Estimated by a model fitted to DFT

Sn (100)/Ta3B2 (110) interface | ML-predicted r2SCAN+rVV10 | work of separation (WoS) 3.26 J m-2
I41md NbAs(001) on Fm-3m PbTe(100) | ML-predicted r2SCAN+rVV10 (remark: this method failed a lab check: work of separation) | work of separation (WoS) 2.29 J m-2
Pbam Ti9Se2(010) on P63/mmc VP(10-10) | ML-predicted r2SCAN+rVV10 | work of separation (WoS) 2.15 J m-2
C2/m Ni3Sn4(001) on P-3m1 SrZn2P2(0001) | ML-predicted r2SCAN+rVV10 (remark: this method failed a lab check: work of separation) | work of separation (WoS) 1.07 J m-2
TaSi2 (10-10)/Nd (0001) interface | ML-predicted r2SCAN+rVV10 | work of separation (WoS) 3.11 J m-2
Pb(111) on TiC(001) (rock salt structure) | ML-predicted r2SCAN+rVV10 (remark: this method has passed no lab check, and failed one on pairs that react) | interfacial cleavage energy 1.12 J m-2
NbC (100)/BaGeF6 (01-12) interface | ML-predicted r2SCAN+rVV10 (remark: this method failed a lab check: work of separation) | work of separation (WoS) 0.8 J m-2
MgBe2N2 (0001)/Ge (110) interface | ML-predicted r2SCAN+rVV10 | work of separation (WoS) 0.55 J m-2
hexagonal Co (10-11)/Ir (111) interface | ML-predicted r2SCAN+rVV10 | work of separation (WoS) 4.91 J m-2
Mo2C (101)/GdVO4 (100) interface | ML-predicted r2SCAN+rVV10 (remark: this method failed a lab check: work of separation) | work of separation (WoS) 1.68 J m-2
Pnma TiSi(110) on P-3m1 Ba5Ta4O15(0001) | ML-predicted r2SCAN+rVV10 (remark: this method failed a lab check: work of separation) | work of separation (WoS) 0.99 J m-2
Tb (0001)/V3Sn (111) interface | ML-predicted r2SCAN+rVV10 | work of separation (WoS) 3.34 J m-2
PtGe2 (110)/VH2 (110) interface | ML-predicted r2SCAN+rVV10 | work of separation (WoS) 1.9 J m-2
orthorhombic perovskite BaTiO3 (010)/GaP (100) interface | ML-predicted r2SCAN+rVV10 | work of separation (WoS) 0.72 J m-2
BiOCl (001)/orthorhombic perovskite BaTiO3 (100) interface | ML-predicted r2SCAN+rVV10 | work of separation (WoS) 0.59 J m-2
Re (0001)/TiN (001) interface | ML-predicted r2SCAN+rVV10 (remark: this method has passed no lab check, and failed one on pairs that react) | interfacial cleavage energy 2.41 J m-2
P63/mcm Hf5Ge3(10-10) on F-43m AlP(110) | ML-predicted r2SCAN+rVV10 (remark: this method failed a lab check: work of separation) | work of separation (WoS) 2.61 J m-2
Ru2Si (100)/PtSi (101) interface | ML-predicted r2SCAN+rVV10 | work of separation (WoS) 4.12 J m-2
Ni2In3 (10-10)/LaCu2 (10-11) interface | ML-predicted r2SCAN+rVV10 | work of separation (WoS) 2.43 J m-2
YAg (100)/Ta5N6 (10-10) interface | ML-predicted r2SCAN+rVV10 | work of separation (WoS) 4.7 J m-2
IrO2 (110)/Sc4C3 (100) interface | ML-predicted r2SCAN+rVV10 (remark: this method failed a lab check: work of separation) | work of separation (WoS) 4.56 J m-2
ZnFe2O4 (111)/RuP2 (001) interface | ML-predicted r2SCAN+rVV10 | work of separation (WoS) 1.56 J m-2
Pm-3m VIr3(110) on I4/mmm La2BiO2(101) | ML-predicted r2SCAN+rVV10 | work of separation (WoS) 2.31 J m-2
Pd3Te2 (021)/Bi2Te3 (0001) interface | ML-predicted r2SCAN+rVV10 (remark: this method failed a lab check: work of separation) | work of separation (WoS) 0.66 J m-2